A fitted model's guesses for known or invented materials

compound & space group & theory & result \\
\hline
La$_{10}$V$_{3}$Ni$_{5}$Ge$_{2}$O$_{30}$ & P1, #1 & ML-r2SCAN+U shifted to the HSE06 gap & direct absorption at 589 nm 0 per μm \\
Sc$_{2}$RhIrNi$_{4}$ & Amm2, #38 & ML-r²SCAN & universal anisotropy index 0.5 \\
Mg2NF & Pna21 & ML-r²SCAN & distance to the next valence band 0.01 eV \\
Sr$_{2}$Pt$_{2}$GaAl & Ibam, #72 & ML-r²SCAN & interband ε2 (1.25 eV) 18 \\
Ba$_{2}$NiSb$_{2}$ & P6$_{3}$/mmc, #194 & ML-r²SCAN & interband ε2 (0.75 eV) 9 \\
Y$_{4}$SbPSe$_{2}$ & Cmc2$_{1}$, #36 & ML-r²SCAN & daylight through a 10 nm film 59 % \\
V$_{4}$HfTa$_{3}$N$_{8}$ & P4mm, #99 & ML-r²SCAN & hydrostatic bulk modulus 291 GPa \\
HgSbO3 & Cmm2 & ML-r2SCAN + spin-orbit coupling & conduction spin splitting 0 meV \\